Machine-learning estimates, not calculations

ML-r2SCAN gives Se$_{i}$ diffusion in ordered ferroelectric HfZrO$_4$ (#7) (doubly negative) a migration barrier of 1.15 eV.

ML-r2SCAN gives Ti$_{i}$ diffusion in rhombohedral YOF (#166) (triply positive) a migration barrier of 1.86 eV.

estimated HSE06 gives Cr migration by the interstitial mechanism in ZrO2 (P42/nmc) (tetragonal, charge 0) a migration barrier of 2.13 eV.

ML-predicted r2SCAN predicts that vacancy-assisted diffusion of substitutional Ni on Ga sites in zincblende GaSb (#216) (net charge 0) has a migration barrier of 1.45 eV.

ML-HSE06 predicts that vacancy-assisted diffusion of substitutional N on F sites in fluorite-type CaF$_2$ (#225) (singly positive) has a migration barrier of 1.23 eV.

ML-predicted HSE06 gives C$_{i}$ diffusion in zincblende ZnSe (#216) (doubly positive) a migration barrier of 1.04 eV.

surrogate r2SCAN gives Fe$_{i}$ diffusion in zincblende GaAs (#216) (doubly positive) a migration barrier of 0.61 eV.

estimated r2SCAN gives Sb$_{i}$ diffusion in diamond-cubic Si (#227) (net charge 0) a migration barrier of 0.79 eV.

ML-r2SCAN gives vacancy-assisted diffusion of substitutional Cd on Ga sites in β-Ga$_2$O$_3$ (#12) (net charge -4) a migration barrier of 2.04 eV.

ML-r2SCAN gives Al migration by the vacancy mechanism in ZrN (Fm-3m) (rock-salt, on N's site, paired with a vacancy of N) a migration barrier of 4.07 eV.

estimated r2SCAN gives vacancy-assisted diffusion of substitutional Ge on Zn sites in zincblende ZnS (#216) (doubly negative) a migration barrier of 1.61 eV.

ML-HSE06 predicts that Mo$_{i}$ diffusion in rhombohedral LaAlO$_3$ (#167) (net charge +4) has a migration barrier of 2.25 eV.

ML-estimated r2SCAN gives Li migration by the vacancy mechanism in NiSi (Pnma) (orthorhombic, on Ni's site, paired with a vacancy of Ni) a migration barrier of 2.37 eV.

surrogate r2SCAN predicts that Sb$_{i}$ diffusion in zircon-type ZrSiO$_4$ (#141) (triply positive) has a migration barrier of 1.31 eV.

surrogate r2SCAN gives Ru$_{i}$ diffusion in zincblende BAs (#216) (net charge 0) a migration barrier of 1.5 eV.

surrogate HSE06 predicts that vacancy-assisted diffusion of substitutional Se on C sites in diamond-cubic C (#227) (doubly positive) has a migration barrier of 9.95 eV.